Predictions of a model fitted to DFT (not first-principles results):

* melt-quenched amorphous Si$_{0.57}$Y$_{0.38}$Ti$_{0.05}$O$_{1.45}$N$_{0.24}$: an ML model of a learned potential mass density 3.62 g/cm³
* CdCs$_2$PuS$_5$ (space group Cmc2$_1$): ML-r²SCAN+rVV10 formation energy per atom -1.31 eV per atom
* BaGa$_2$PtZn (space group I-4m2): ML-r2SCAN ħω_p 4.91 eV
* HoAs(100) on top of La$_2$SiO$_5$(010): ML-r²SCAN+rVV10 (remark: this method failed a lab check) W$_{sep}$ 0.92 J m⁻²
* Na3Bi2SbTe6 (space group C2/m): ML-r²SCAN+rVV10 modulus of elasticity in shear 20.0 GPa
* Y3Sc3TlFeRhN (space group P63mc), neutral Fe vacancy, Fe-rich: ML-r2SCAN formation energy 0.63 eV
* I4/mmm Hf3Te2(001) on P4/nmm CaHI(001): ML-r²SCAN+rVV10 with HSE06 band edges (remark: this method failed a lab check) electron Schottky barrier 1.55 eV
* amorphous Ta0.9In0.1O2.4 on In2AsP: ML-r²SCAN with hybrid band edges (remark: a learned potential made the glass; this method failed a lab check) conduction band lineup (Ta$_{0.9}$In$_{0.1}$O$_{2.4}$ measured from In$_2$AsP) 2.19 eV
* KMo$_2$N$_{12}$Si$_6$V (space group P6$_3$/mcm): ML-HSE06 estimated band gap 2.10 eV
* P42/n Zr3Si(100) on Pmc21 AlInN2(110) [wurtzite (10-10)]: ML-r²SCAN+rVV10 with HSE06 band edges (remark: this method failed a lab check) electron Schottky barrier 0.24 eV
* As$_4$Ga$_4$HgTe$_4$Zn$_3$ (space group Pm): ML-r²SCAN+rVV10 formation energy per atom -0.38 eV per atom
* SeSi$_3$TiZr (space group Pm): ML-r2SCAN formation energy per atom -0.80 eV per atom
* AuLaO (space group P4/nmm), (102) slab: ML-RPBE DFT (RPBE) adsorption energy for H* 0.05 eV
* Nb5Pt4P4 (space group I4/m), (210) surface: ML-r2SCAN workfunction 4.44 eV
* Gd$_2$MgO$_4$ (space group Fd-3m), (110) slab: ML-r²SCAN+rVV10 IP 4.50 eV
* Cs$_2$Pt$_4$Zn$_3$ (space group Ibam): ML-r2SCAN ħω_p 3.00 eV
* melt-quenched amorphous La$_2$O$_3$–Nb$_2$O$_5$–WO$_3$ (45.7 mol% La$_2$O$_3$, 26.7 mol% Nb$_2$O$_5$, 27.6 mol% WO$_3$): ML-r²SCAN+rVV10 (remark: a learned potential made the glass) modulus of elasticity 68 GPa
* Ti5Mn (space group P4/mmm): ML-r2SCAN estimated band gap 0.00 eV
* 1L-ZrS$_2$ on a ZrSiTe electrode: ML-r²SCAN+rVV10 with HSE06 band edges (remark: this method failed a lab check) electron Schottky barrier 0.29 eV
* ZrRuSi on GaAs(110): ML-r2SCAN interfacial energy γ 0.85 J m⁻²
* MgO$_3$Zr (space group R-3), interstitial magnesium, in the growth that favours it most: ML-r²SCAN with HSE06 band edges (remark: further charges may be stable) ΔH$_f$ (E$_F$ = E$_{VBM}$ + E$_g$/2) -1.43 eV
* C$_6$N$_6$O$_6$Sr$_2$Zn (space group R-3), (0001) slab, from the bulk band edges: ML-HSE06 IP 6.92 eV
* SrZnMo2 (space group I4/mmm), (001) surface: ML-r²SCAN+rVV10 workfunction 2.55 eV
* AgLi$_2$Sn$_2$ (space group I4$_1$/amd): ML-r2SCAN room-temperature resistivity 15.5 micro-ohm cm